To the reader: each result here is what a machine-learned model estimates the named functional would give, not a calculation or measurement. Some random noise has been added.

In the ML-HSE06 description of a vacancy decorated with one Mg and three Zn on adjacent substitutional sites in silicon, the total binding energy (fully separated minus clustered, neutral charge states throughout) is 6.6 eV.
In the ML-HSE06 description of vanadium at an interstitial site adjacent to the H interstitial in wurtzite BeO, the complex binding energy (sum of the two neutral formation energies minus that of the neutral pair) is 0.76 eV.
For the pairwise binding energy for a defect pair in cubic BN with Hf on the B sublattice next to the B_i defect (remark: all defects neutral), the ML-HSE06 value is about 0.2 eV.
Entry for Ti(0001)/rock salt-type ScN(001) with an amount of F equivalent to 0.40 ML between film and substrate (remark: not checked against measurements): ML-r2SCAN relaxed separation work (lower of the values for leaving the impurity on the film or on the substrate) = 2.3 J/m2.
ML-r2SCAN+rVV10 | Cu(111) bonded to paratellurite-type TeO2(101) with F at 0.44 monolayer coverage in between (remark: this method failed a lab check: a work of adhesion's change between two substrates) | interfacial work of separation | 0.4 J/m²
With the ML-HSE06 functional, the total neutral-cluster binding energy for a vacancy decorated with two As and two Sn on adjacent substitutional sites in Si (Fd-3m) works out to 5.46 eV.
Within the ML-HSE06 approximation, the pair binding strength (energy by which the neutral pair lies below its separate neutral constituents) for a single W atom replacing Zr as a nearest neighbour of a vacancy left by a missing Zr atom in HfZrO4 takes the value 2.5 eV.
The ML-r2SCAN number for the interfacial dopant segregation energy of one Cu atom in an interstitial position at the buried interface of PdCu-covered Ge(001) (remark: an idealized interface) is about -1.97 eV.
For an interface between Ti2Pd3 and Si(001) containing the In_Si substitutional defect (remark: an idealized interface), ML-r2SCAN gives the segregation energy as -1.47 eV.
Evaluating the work of separation for an overlayer of RuAl(110) on B-ended aluminium diboride-type ZrB2(0001) with O at 11.5 atoms per nm² at the buried interface (remark: this method has passed no lab check, and failed one on pairs that react) with ML-r2SCAN+rVV10 gives 1.5 J/m².
Property: interface segregation energy (lowest-energy interface site minus semiconductor bulk site); system: Se on a host lattice site located at the Si(001)/HfGe2 boundary (remark: an idealized interface); ML-r2SCAN value: -2.1 eV.
The ML-HSE06 pairing energy (isolated neutral defects minus neutral pair, positive if bound) for Hf occupying one Zr site and an extra Co atom between lattice sites side by side in zircon, ZrSiO4 is 1.0 eV.
Question: For CuZn(110) deposited over 4.2e14 O atoms per square centimetre on CuAl2-type Ni2B(101) (remark: this method has passed no lab check, and failed one on pairs that react), what is the relaxed work of separation (cost per unit area of detaching the film, with the impurity on the more favourable face) in ML-r2SCAN+rVV10? Answer: 2.5 J/m².
Next is the first-neighbour pair formed by one Fe atom in an interstitial position and the S_i defect in germanium, where ML-HSE06 puts the pair binding strength (energy by which the neutral pair lies below its separate neutral constituents) at 0.54 eV.
Question: For an interface holding S at a coverage of 0.55 ML between RuAl(110) and Hf-ended SrHfO3(101) (orthorhombic perovskite structure) (remark: this method failed a lab check: a work of adhesion's change between two substrates), what is the work of separation (relaxed, with the impurity staying on whichever surface gives the lower energy) in ML-r2SCAN+rVV10? Answer: about 0.6 J/m².
Within ML-HSE06, the pair binding energy (neutral charge states, negative if unbound) for hafnon, HfSiO4 containing Ge occupying one Si site and one Ru atom in place of a host Hf atom as nearest neighbours comes to about 0.7 eV.
